Sr5Ru4O15 (P-3c1, No. 165); ML-DFT-r2SCAN; estimated E_gap: 0.95 eV
La3Pd4In7 (C2/m, No. 12); ML-DFT-r2SCAN; estimated E_gap: 0.00 eV